Values estimated by a neural network for real and hypothetical materials.

[ML-HSE06 + SOC] Si₀.₀₉₃₇₅Ge₀.₉₀₆₂₅/Si₀.₆₈₇₅Ge₀.₂₁₈₇₅Sn₀.₀₉₃₇₅ heterojunction, (110) orientation, at the in-plane lattice constant of Si₀.₈₇₅Sn₀.₁₂₅ (remark: this method failed a lab check): hole barrier from the first layer into the second = 0.4 eV